Neural-network predictions for materials that may not exist (not first-principles results)

monoclinic BaGaAl (C2/m, no. 12) / ML-r2SCAN meta-GGA / compression modulus 39.0 GPa
tetragonal VLi2Co (I-4m2, no. 119) / ML-r²SCAN+rVV10 / compression modulus 61 GPa
monoclinic ZrTiVTe4 (Cm, no. 8) / ML-r2SCAN meta-GGA / compression modulus 52 GPa
triclinic NaLiSiWN4 (P1, no. 1) / ML-r2SCAN meta-GGA / compression modulus 94 GPa
triclinic AlSbO3 (P-1, no. 2) / ML-r²SCAN+rVV10 / compression modulus 49.4 GPa
KSrAg2Sb2 (P-3m1) / ML-r2SCAN meta-GGA / compression modulus 36.1 GPa
Cs3NaHf2O6 (Pmc21) / ML-r2SCAN meta-GGA / compression modulus 43.2 GPa
monoclinic TaTiAu (P21/m, no. 11) / ML-r2SCAN meta-GGA / compression modulus 173 GPa